- glassy Al26.3Sr12.1Si3.3O58.2: ML-r2SCAN meta-GGA (remark: a learned potential made the glass) formation energy -3.2 eV atom⁻¹
- amorphous Mg55Si34Sr11 oxide: ML-r2SCAN meta-GGA (remark: a learned potential made the glass) formation energy -3.0 eV atom⁻¹
- amorphous Ge37Si36S21Se6: ML-r2SCAN+D3 (remark: a learned potential made the glass) formation energy -0.2 eV atom⁻¹
- glassy Si20.8Ta10.7O68.5: ML-r2SCAN meta-GGA (remark: a learned potential made the glass) formation energy -2.9 eV atom⁻¹
- glassy germanium-antimony-tellurium (42 at.% Ge, 29 at.% Sb and 29 at.% Te): ML-r2SCAN+D3 (remark: a learned potential made the glass) formation energy 0.1 eV atom⁻¹
- glassy Sc29.2Ta7.7O63.1: ML-r2SCAN meta-GGA (remark: a learned potential made the glass) formation energy -3.3 eV atom⁻¹
- glassy Al19.8Si12.6Ta3.6O64: ML-r2SCAN meta-GGA (remark: a learned potential made the glass) formation energy -3.0 eV atom⁻¹
- glassy Y23.4Al8.7Si4.8Mg2.8O60.4: ML-r2SCAN meta-GGA (remark: a learned potential made the glass) formation energy -3.5 eV atom⁻¹
- glassy gallium-silicon-antimony-tellurium-sulfur (23 at.% Ga, 29 at.% Si, 17 at.% Sb, 27 at.% Te and 4 at.% S): ML-r2SCAN+D3 (remark: a learned potential made the glass) formation energy -0.1 eV atom⁻¹
- glassy Al20.9Si13Sr9.6O35.6N20.9: ML-r2SCAN meta-GGA (remark: a learned potential made the glass) formation energy -2.4 eV atom⁻¹
- amorphous Sr53Mg36Si11 oxide: ML-r2SCAN meta-GGA (remark: a learned potential made the glass) formation energy -2.9 eV atom⁻¹
- amorphous Si87La11Ti2 oxide: ML-r2SCAN meta-GGA (remark: a learned potential made the glass) formation energy -3.0 eV atom⁻¹
- glassy Si30.2Sc6.6O48.6N14.5: ML-r2SCAN meta-GGA (remark: a learned potential made the glass) formation energy -2.5 eV atom⁻¹
- glassy Si32.7Ta1.8Sc1.1O50.3N14.2: ML-r2SCAN meta-GGA (remark: a learned potential made the glass) formation energy -2.4 eV atom⁻¹
- glassy Si20.8La15.8Sc1.9O47.9N13.5: ML-r2SCAN meta-GGA (remark: a learned potential made the glass) formation energy -2.9 eV atom⁻¹
- amorphous S11Ga9Ge63Se17: ML-r2SCAN+D3 (remark: a learned potential made the glass) formation energy -0.1 eV atom⁻¹